According to ML-r²SCAN, the (010) face of Sc2ZrN2 (space group Immm) has an electron work function of 2.78 eV.

According to ML-r²SCAN, the (102) face of FeLa2Ga3 (space group P4/mmm) has an electron work function of 3.22 eV.

According to ML-r²SCAN, the (211) face of Th2Rh (space group I4/mcm) has an electron work function of 3.27 eV.

According to ML-r2SCAN+rVV10, the (111) surface of ThZrPS2 (space group Aem2) has an electron work function of 3.89 eV.

According to ML-GGA-PBEsol, the (20-3) face of Ti4C3N (space group C2/m) has an electron work function of 3.99 eV.

According to ML-r2SCAN+rVV10, the (110) face of Ac3GeSe2 (space group C2/c) has an electron work function of 2.43 eV.

At the ML-r²SCAN level, the (121) face of TbZr4Ni2B4 (space group Pnnm) shows an electron work function of 3.57 eV.

At the ML-r²SCAN level, the (110) face of Zr28Co4W3C21 (space group Pm-3m) shows an electron work function of 3.53 eV.